Please note that all values here are machine-learned estimates of the indicated method's results, not actual calculations or measurements. Some random noise has been added.

We report the surrogate HSE binding energy of the complex (isolated defects minus complex) for neutral defects for Au on Al's site next to Mg on Al's site in zinc-blende AlAs (F-43m) as about 0.79 eV.
With exchange and correlation described by surrogate r²SCAN, the segregation energy (minimum dopant energy over interface sites minus its energy within the semiconductor) for Be occupying one Ge site at the MoSi2/Ge(111) interface (remark: an idealized interface) is about -0.8 eV.
Evaluating the complex binding energy (neutral defects, positive means attraction) for the Br(C)–Be(Si) complex in 3C-SiC (#216) with surrogate HSE gives 5.20 eV.
According to surrogate r²SCAN, the segregation energy for the Mg-on-Ge substitution at the interface that Ge(001) forms with TiZrO4 (remark: an idealized interface; a learned potential made the glass) equals -3.0 eV.
Method: surrogate HSE; property: pairing energy (neutral pair from neutral constituents, positive means attraction); structure: Sb on O's site next to interstitial vanadium in Cu2O (Pn-3m); value: 0.81 eV.
